Estimates from a network trained on simulations (not first-principles results)

Calculations on amorphous Sc1O0.91N0.39 on Ge with ML-r2SCAN with hybrid band edges (remark: a learned potential made the glass; this method failed a lab check) yield a conduction band offset (barrier for electrons) of 1.91 eV.